Surrogate-model predictions for real and hypothetical materials

[ML-DFT (r2SCAN)] (111)-oriented FeTiN2 surface (space group Fd-3m, no. 227): surface energy γ = 2.16 J m⁻²
[ML-r²SCAN+rVV10] Sc4MgS2 (space group Cmcm), (110) surface: surface energy γ = 1.28 J m⁻²
[ML-DFT (r2SCAN)] (131)-oriented Hf2Zr2CuSn surface (space group Cmmm, no. 65): surface energy γ = 1.70 J m⁻²
[ML-DFT (r2SCAN)] SrCa2AsN (space group P4/mmm), (102) surface: surface energy γ = 0.84 J m⁻²